# Machine-learning estimates

With ML-DFT (r2SCAN), we obtain for the orthorhombic ZrTaMo2(110) surface [Imm2] an electron work function of 3.90 eV.